Neural-network predictions (not first-principles results):

Calculations on the neutral point defect V_N in PaTaN2 in Pnma, orthorhombic (N-rich) with ML-DFT (r2SCAN) yield an energy of formation of 3.64 eV.

With ML-hybrid DFT (HSE06), we obtain for RbK2SeF in Pna21, orthorhombic an estimated E_gap of 3.14 eV.

With ML-r2SCAN with HSE06 band edges, we obtain for the point defect Nd_Mo in NdMoO4Br in P-1, triclinic (optimal growth conditions for forming the defect) (remark: further charges may be stable) a defect formation energy E^f for a mid-gap Fermi level of 5.78 eV.

With ML-DFT (r2SCAN), we obtain for K3Na(MnS)(CO3) in P3m1, trigonal an estimated E_gap of 1.85 eV.

With ML-DFT (r2SCAN), we obtain for amorphous SiO2/HfO2 with an oxide layer of 75% W and 25% V (remark: a learned potential made the glass; this method failed a lab check; the HfO2 is largely crystalline) a change in threshold voltage of -0.213 V.

With ML-DFT (PBEsol), we obtain for the (11-20) face of Ti9O2N4 in P-3c1, trigonal an E_vac − EF of 3.48 eV.

Calculations on amorphous Ti60Ta33Zr7 with ML-DFT (r2SCAN) (remark: a learned potential made the glass) yield a ρ of 8.69 g/cm³.

Calculations on cubic FeSi (110)/tetragonal Ta2Ni (211) with ML-r2SCAN+rVV10 (remark: this method failed a lab check) yield a work of separation per unit area of 5.05 J/m2.

With ML-DFT (r2SCAN), we obtain for CsMg6(BF4)F12 in C2/m, monoclinic a mh* of 20.7 m_e.

Calculations on the neutral point defect V_Ge in MgFeGe in P4/nmm, tetragonal (Ge-rich) with ML-DFT (r2SCAN) yield an energy of formation of 2.34 eV.

Calculations on Co2Au3Al3 in P4/mmm, tetragonal with ML-DFT (r2SCAN) yield a formation energy from the elements of -0.33 eV atom⁻¹.

With ML-r2SCAN+rVV10, we obtain for the (010) face of SrCaHf2O6 in Pmc21, orthorhombic an ionization potential (IP) of 5.54 eV.

With ML-DFT (r2SCAN), we obtain for Rb4Sr2Mg5H18 in R3 a mh* of 1.72 m_e.

Calculations on (HfO2)0.63(Al2O3)0.185(La2O3)0.151(Ta2O5)0.034 glass with ML-r2SCAN+rVV10 (remark: a learned potential made the glass) yield a ρ of 7.26 g/cm³.

Calculations on Ag3Sc3TiSe8 in R-3m, rhombohedral with ML-r2SCAN+rVV10 yield an estimated E_gap of 0.58 eV.

With ML-r2SCAN+rVV10, we obtain for the (101) face of Li2TlPS4 in I-42m, tetragonal an ionization potential (IP) of 5.42 eV.

Calculations on CsH2PO4 in P21/c with ML-DFT (r2SCAN) yield a conduction-band effective mass of 0.48 m_e.

With ML-r2SCAN+rVV10 with HSE06 band edges, we obtain for the Cd (0001)/1L BiOCl contact (remark: this method failed a lab check) an electron Schottky barrier of -0.36 eV.

With ML-DFT (r2SCAN), we obtain for C8H5CoKO5 in C2/c an ε(0) of 4.89.

Calculations on the point defect Sb_Te in Zn2AlSbTe2 in Cc, monoclinic (optimal growth conditions for forming the defect) with ML-r2SCAN with HSE06 band edges (remark: further charges may be stable) yield a defect formation energy E^f for a mid-gap Fermi level of -0.09 eV.

With an ML model of a dielectric-dependent hybrid + spin-orbit coupling, we obtain for a SrxPb1−xSnO3 (x = 0.5)/AgNbO3 heterostructure grown on CaZr0.75Ti0.25O3(001) (remark: this method failed a lab check) a conduction-band edge of AgNbO3 above that of Sr0.5Pb0.5SnO3 of -0.93 eV.

With ML-DFT (r2SCAN), we obtain for Ac2YTh2AgN6 in Pm a conduction-band effective mass of 0.64 m_e.

With ML-DFT (r2SCAN), we obtain for ScTaIn2O7 in P-1, triclinic a mh* of 3.9 m_e.

Calculations on Li2BiPaO6 in R-3, rhombohedral with ML-DFT (r2SCAN) yield a mh* of 2.14 m_e.